Neural-network predictions for possibly hypothetical materials (not simulated directly)

| compound | symmetry | case | theory | remark | result |
|---|---|---|---|---|---|
| Ag₅ZnSn | P4/mmm, no. 123 | (100)-oriented surface | ML-r2SCAN meta-GGA | - | electron work function 4.24 eV |
| Li₂MgCl₄ | Cmmm, no. 65 | - | ML-HSE06 hybrid DFT | - | estimated band gap 7.16 eV |
| La₂TiSn₂Te₉ | I4̄, no. 82 | - | ML-DFT (PBEsol) | - | room-temperature resistivity 114 micro-ohm cm |
| 1T-TaSe₂/BiOBr monolayer | - | - | ML-r2SCAN+rVV10 | - | work per unit area to rigidly separate the interface 0.23 J/m^2 |
| Y₂MnF₈ | C2/m, no. 12 | - | ML-r2SCAN+U | - | conduction-band effective mass 0.98 m₀ |
| KZnAs | P4/nmm, no. 129 | (001)-oriented surface | ML-r2SCAN meta-GGA | - | ionisation energy 1.50 eV |
| Na4SiO4 | P-421c | - | ML-r2SCAN meta-GGA | without LO-TO splitting | top zone-centre optical mode 911 1/cm |
| Ga₂Cu₃B₂Ir₃Pb₃ | P6̄m2, no. 187 | - | ML-r2SCAN meta-GGA | - | room-temperature resistivity 25.2 micro-ohm cm |